- Y₃Zn₇Co₈Rh (P2/m, No. 10): ML-r2SCAN meta-GGA maximum plasma frequency 3.7 eV
- Ba₃Pd₄Au₁₇ (I4/m, No. 87): ML-r2SCAN meta-GGA maximum plasma frequency 4.2 eV
- Ta₂Rh₅B₂P (P4/mbm, No. 127): ML-r2SCAN meta-GGA maximum plasma frequency 5.6 eV
- Fe2AuAl3 (P4/mmm): ML-r2SCAN meta-GGA maximum plasma frequency 4.3 eV
- La₄Hf₂N (C2/m, No. 12): ML-r2SCAN meta-GGA maximum plasma frequency 3.0 eV
- CaCuPd₂ (P4/mmm, No. 123): ML-r2SCAN meta-GGA maximum plasma frequency 5.3 eV
- CaPt₃As (P4/nmm, No. 129): ML-r2SCAN meta-GGA maximum plasma frequency 3.8 eV
- Ta₅NbFeRh₂C₄ (P4/mmm, No. 123): ML-r2SCAN meta-GGA maximum plasma frequency 4.5 eV
- Y₃MgScGaNi₂Ir₈ (I-4, No. 82): ML-r2SCAN meta-GGA maximum plasma frequency 3.4 eV
- Gd2Pd3Bi5 (Ibam): ML-r2SCAN+rVV10 maximum plasma frequency 3.2 eV
- Ca₂RhGa₂ (C2/m, No. 12): ML-r2SCAN meta-GGA maximum plasma frequency 4.3 eV
- Eu4SnBi2O4 (P42/mnm): ML-r2SCAN meta-GGA maximum plasma frequency 1.8 eV
- ZrNiCo₂ (P4/mmm, No. 123): ML-r2SCAN meta-GGA maximum plasma frequency 4.2 eV
- BaCuZn₂Te₄ (Cmcm, No. 63): ML-r2SCAN meta-GGA maximum plasma frequency 2.4 eV
- Ga₃Al₄ (R-3m, No. 166): ML-r2SCAN meta-GGA maximum plasma frequency 10.1 eV
- YFeGe₂ (P-42m, No. 111): ML-r2SCAN meta-GGA maximum plasma frequency 3.0 eV
- RhSiSe (P4/nmm, No. 129): ML-r2SCAN meta-GGA maximum plasma frequency 4.7 eV
- Y₈In₈PtAu₃ (P4/mmm, No. 123): ML-r2SCAN meta-GGA maximum plasma frequency 4.2 eV
- Ho₃Ni₂Zn₄ (C2/m, No. 12): ML-r2SCAN meta-GGA maximum plasma frequency 4.7 eV
- SrMgAuP2 (I-4m2): ML-r2SCAN meta-GGA maximum plasma frequency 3.7 eV
- CuYZrTeSe₂ (Cmcm, No. 63): ML-r2SCAN+rVV10 maximum plasma frequency 1.0 eV
- AuHf₂Sc₆ (P-6m2, No. 187): ML-r2SCAN meta-GGA maximum plasma frequency 3.0 eV
- Sm₃PtSi₂ (R3m, No. 160): ML-r2SCAN meta-GGA maximum plasma frequency 2.3 eV
- Ti₃MoSn₂ (Cmmm, No. 65): ML-r2SCAN meta-GGA maximum plasma frequency 2.7 eV
- Sr₈Sc₃InIr₅Au (P-62m, No. 189): ML-r2SCAN meta-GGA maximum plasma frequency 2.4 eV
- Ni₂PdRh₂ (Immm, No. 71): ML-r2SCAN meta-GGA maximum plasma frequency 6.0 eV
- Ni6SiNb2 (Immm): ML-r2SCAN meta-GGA maximum plasma frequency 2.8 eV
- TaNb₁₄Ge (P4/mmm, No. 123): ML-r2SCAN meta-GGA maximum plasma frequency 5.8 eV
- BaRh₄Ir₃ (C2/m, No. 12): ML-r2SCAN meta-GGA maximum plasma frequency 4.8 eV
- Ca₆CoCu₃Rh₂N₆ (Fmm2, No. 42): ML-r2SCAN meta-GGA maximum plasma frequency 3.0 eV
- NaSb₂Te₄ (R-3c, No. 167): ML-r2SCAN+rVV10 maximum plasma frequency 2.7 eV
- Ce₂ZnFe₉Co₆Ir₉ (P4mm, No. 99): ML-r2SCAN meta-GGA maximum plasma frequency 3.3 eV